Task: estimate the ML-r2SCAN+rVV10 with HSE06 band edges result for Bi(0001) on GaN(11−20) (wurtzite structure).
Answer: φBn 1.34 eV